Estimated by a model fitted to DFT

ML-estimated HSE06 predicts that C on S's site next to Y on Mo's site in 2H-MoS2 [P63/mmc] has a defect-pair binding energy for C_S(0) + Y_Mo(-1) + h⁺ → C_S–Y_Mo(0) of 0.88 eV. surrogate HSE06 predicts that a Ni atom at an interstitial site beside Pd at a Si site in diamond cubic Si [Fd-3m] has a fixed-charge binding energy for Pd_Si(0) + Ni_i(0) → Pd_Si–Ni_i(0) of 0.5 eV. surrogate HSE06 gives the complex formed by Sr replacing Zr and a vanadium interstitial in zircon-type ZrSiO4 an E_b ((Sr_Zr–vanadium_i)^{••} formed from Sr_Zr′ + vanadium_i^{•••}, > 0 is attractive) of 1.98 eV. ML-HSE06 gives the nearest-neighbour pair of a single Ni interstitial and an interstitial N atom in monoclinic HfO2 [P21/c] an energy lowering upon pairing, N_i(-3) + Ni_i(+1) → N_i–Ni_i(-2) of 1.5 eV. ML-HSE06 gives a complex of substitutional silicon on the cadmium sublattice and interstitial lithium in zinc-blende CdTe a neutral binding energy of 0.26 eV. surrogate HSE06 predicts that P on O's site next to interstitial H in θ-Al2O3 [C2/m] has a fixed-charge binding energy for P_O(-1) + H_i(+1) → P_O–H_i(0) of 2.04 eV. ML-HSE06 gives interstitial Ni in the first coordination shell of an empty Ti lattice site in anatase TiO2 a fixed-charge binding energy (q = -3) of 1.42 eV. surrogate HSE06 gives Al on Sn's site next to interstitial Fe in rutile SnO2 [P42/mnm] a defect-pair binding energy for Al_Sn(-1) + Fe_i(+1) → Al_Sn–Fe_i(0) of 0.96 eV. estimated HSE06 predicts that a vacant Si site beside a Sb_Si substitution in 3C-SiC has an energy lowering upon pairing, Sb_Si(+1) + v_Si(0) → Sb_Si–v_Si(+1) of 0.25 eV. ML-estimated HSE06 predicts that Be in place of one In atom next to a missing In atom in InGaZnO4 [P2/m] (an ordered alloy) has a binding energy at E_F = the valence band's top of 1.27 eV. estimated HSE06 gives an extra, interstitial O atom beside Ba on the Ga site in monoclinic Ga2O3 a binding energy (positive if they attract) (Ba_Ga(-1) + O_i(0) → Ba_Ga–O_i(-1)) of 0.6 eV. estimated HSE06 predicts that the nearest-neighbour pair of S occupying one As site and Na at an interstitial site in zinc-blende GaAs [F-43m] has a stabilization energy of the pair in S_As(+1) + Na_i(+1) + 2 e⁻ → S_As–Na_i(0) of 0.04 eV.